Estimates for ideal, clean interfaces

## F-43m HfPdSn(110) on P63mc BeO(11-20)
surrogate r2SCAN+rVV10 results
interface separation energy: 0.9 J/m^2

## B2 TmTl(100) with a tetragonal Zr3Si(100) overlayer
surrogate r2SCAN+rVV10 results
interface separation energy: 3 J/m^2

## orthorhombic BiVO4(010) with a CsCl-type VTc(111) overlayer
surrogate r2SCAN+rVV10 results
remark: this method failed a lab check: work of separation
interface separation energy: 2.3 J/m^2

## hexagonal ZrNi3(0001) with a cubic Pd13Te3(111) overlayer
surrogate r2SCAN+rVV10 results
interface separation energy: 3.6 J/m^2

## tetragonal CsAuCl3(001) with an orthorhombic MgSiN2(010) overlayer
surrogate r2SCAN+rVV10 results
interface separation energy: 0.4 J/m^2

## cubic KZnF3(100) with a β-SiB3(100) overlayer
surrogate r2SCAN+rVV10 results
interface separation energy: 2 J/m^2

## cubic GaN(100) with a cubic antiperovskite Ca3PN(110) overlayer
surrogate r2SCAN+rVV10 results
interface separation energy: 2.8 J/m^2

## Pm-3m TbHg(100) on P213 PtAl(100)
surrogate r2SCAN+rVV10 results
interface separation energy: 3 J/m^2

## R-3m B6P(0001) on R-3c Al6Ge5(10-11)
surrogate r2SCAN+rVV10 results
interface separation energy: 2.8 J/m^2

## SiO2(101) (P4_12_12) with a hexagonal Hf2S(0001) overlayer
surrogate r2SCAN+rVV10 results
remark: this method failed a lab check: work of separation
interface separation energy: 3 J/m^2

## Ag(001) on NaF(110) (rock salt structure)
surrogate r2SCAN+rVV10 results
remark: this method failed a lab check: a work of adhesion's change between two substrates
work of interfacial separation per unit area: 0.5 J/m^2

## orthorhombic MoGe2(001) with a tetragonal Nb3Si2(110) overlayer
surrogate r2SCAN+rVV10 results
interface separation energy: 4.3 J/m^2

## cubic TiNiSn(110) with a cubic PrB6(111) overlayer
surrogate r2SCAN+rVV10 results
remark: this method failed a lab check: work of separation
interface separation energy: 2.3 J/m^2

## orthorhombic RuSb2(010) with an orthorhombic BaAg2(112) overlayer
surrogate r2SCAN+rVV10 results
remark: this method failed a lab check: work of separation
interface separation energy: 1.4 J/m^2

## Im-3m Mo(110) on R-3m Bi2Te2S(0001)
surrogate r2SCAN+rVV10 results
remark: this method failed a lab check: work of separation
interface separation energy: 1.7 J/m^2

## Pm-3m ZrRh3(100) on P4/mmm Ba2Nb5O9(001)
surrogate r2SCAN+rVV10 results
interface separation energy: 2 J/m^2